1. SiSe2 (space group P21/c), Br on Se's site: ML-r²SCAN+rVV10 with HSE06 band edges (remark: further charges may be stable) (+/0) CTL above the VBM 1.9 eV
2. RbCuS (space group Pnma), hydrogen interstitial: ML-DD-RSH-CAM (remark: further charges may be stable) (+/0) CTL above the VBM 2.0 eV
3. SrTe (space group Fm-3m), iron-on-strontium substitution: ML-r²SCAN+rVV10 with HSE06 band edges (remark: further charges may be stable) (+/0) CTL above the VBM 0.4 eV
4. NaTlO2 (space group R-3m), interstitial Na: ML-HSE06 hybrid DFT (remark: further charges may be stable) (+/0) CTL above the VBM 1.9 eV
5. ThOBr (space group R-3m), selenium-on-bromine substitution: ML-DD-RSH-CAM (remark: further charges may be stable) (+/0) CTL above the VBM 0.4 eV
6. Sc2SeS2 (space group Immm), iron-on-scandium substitution: ML-r²SCAN with HSE06 band edges (remark: further charges may be stable) (+/0) CTL above the VBM 0.1 eV
7. Zn5SeS4 (space group R3m), Se on Zn's site: ML-r²SCAN+rVV10 with HSE06 band edges (remark: further charges may be stable) (+/0) CTL above the VBM 0.4 eV
8. Sr2PtO4 (space group P-31m), strontium interstitial: ML-r²SCAN with HSE06 band edges (remark: further charges may be stable) (+/0) CTL above the VBM 1.9 eV